These calculated values have been blurred a little, so none is exact

When a Li dopant on a Ga site complexed with a Cd dopant on a Ga site (Li<sub>Ga</sub>–Cd<sub>Ga</sub>) in wurtzite gallium mononitride (P6<sub>3</sub>mc) is calculated with approximate HSE06 hybrid DFT (remark: the host may rearrange around Cd_Ga–Li_Ga(+1); the host may rearrange around Cd_Ga–Li_Ga(0)), the ε(0/+) − E<sub>v</sub> is 0.53 eV.

We ran approximate HSE06 hybrid DFT on a Be dopant on a Ga site complexed with an Al dopant on a Ga site (Be<sub>Ga</sub>–Al<sub>Ga</sub>) in beta-gallium sesquioxide (C2/m) and found that its ε(0/+) − E<sub>v</sub> is -0.02 eV.